1. Pd(111) on Pd-ended PdCoO2(0001) (delafossite structure): ML-r2SCAN+rVV10 (remark: this method failed a lab check) work of separation 4.18 J/m²
2. Cs2Cu2S4Ti [P4_2/mcm]: ML-HSE06 estimated band gap 2.65 eV
3. amorphous Ge55As10Te35: ML-r2SCAN+rVV10 (remark: a learned potential made the glass) Young's modulus 37.9 GPa
4. Y(0001)/W2C(101): ML-r2SCAN+rVV10 (remark: this method failed a lab check) work of separation 3.83 J/m²
5. ThV2O7 [Pca21], (010) surface: ML-r²SCAN ionization energy 8.38 eV
6. Bi(0001)–1L-PbI2 interface: ML-r2SCAN+rVV10 unrelaxed work of separation 0.21 J/m²
7. SnTa on a-SiO2: ML-r²SCAN (remark: a learned potential made the glass) unrelaxed work of separation 0.10 J/m²
8. monolayer SnSe2 on As(01-12): ML-r2SCAN+rVV10 unrelaxed work of separation 0.35 J/m²